Machine-learning estimates, not calculations

## Sr(111) on CaO(001) (rock salt structure)
estimated r2SCAN+rVV10 results
remark: this method failed a lab check: a work of adhesion's change between two substrates
interfacial cleavage energy: 0.4 J/m^2

## ScSb(100)/NdB6(111) junction
estimated r2SCAN+rVV10 results
work of separation (WoS): 1 J/m^2